{"compound": "In0.1875Ga0.8125As/InP on GaAs(001)", "method": "ML-HSE06+SOC", "remark": "this method failed a lab check", "band offset CBM(InP) − CBM(In0.1875Ga0.8125As) [eV]": 0.0}